Surrogate-model predictions

Crystal, Theory, Remark, Separation work [J/m^2]
cubic BeTe(110) on hexagonal LiO(10-12), estimated r²SCAN+rVV10, -, 0.67
cubic Mo(110) on orthorhombic BaSiN₂(010), estimated r²SCAN+rVV10, this method failed a lab check: work of separation, 0.67
cubic TiC(100) on tetragonal Ti₂N(110), estimated r²SCAN+rVV10, -, 3.66
hexagonal MoTe₂(0001) on monoclinic HfZrO₄(001) [ferroelectric hafnia (100)], estimated r²SCAN+rVV10, -, 0.37
Fd-3m ZrW2(100) on Fm-3m Ir(100), estimated r²SCAN+rVV10, -, 6.67
Pm-3m CuAu3(110) on Cmcm YGe3(010), estimated r²SCAN+rVV10, -, 3.02
monoclinic CoGe(110) on orthorhombic Mo₂C(101), estimated r²SCAN+rVV10, -, 4.19
cubic Mg₂Si(110) on monoclinic LaTaO₄(100), estimated r²SCAN+rVV10, -, 1
Fm-3m MgS(100) on P-43m Cu3VS4(110), estimated r²SCAN+rVV10, -, 0.68
cubic Cu(111) on cubic VTc(110), estimated r²SCAN+rVV10, -, 3.99
cubic HfRu(100) on triclinic HfZrO₄(110) [baddeleyite (110)], estimated r²SCAN+rVV10, this method failed a lab check: work of separation, 2.3
P42/mnm RuO2(100) on Fd-3m C(100), estimated r²SCAN+rVV10, this method failed a lab check: work of separation, 5.27